1. LaScO3/Ba0.5Sr0.5TiO3 on K0.5Ag0.5Ta0.25Nb0.75O3(001): an ML model of a dielectric-dependent hybrid with spin–orbit coupling (remark: this method failed a lab check) conduction-band edge of the second layer above that of the first layer -2.70 eV
2. LaInO₃–BaSnO₃ heterointerface on a (001) SrZr₀.₇₅Sn₀.₂₅O₃ substrate: an ML model of a dielectric-dependent hybrid with spin–orbit coupling (remark: this method failed a lab check) conduction-band edge of the second layer above that of the first layer -2.30 eV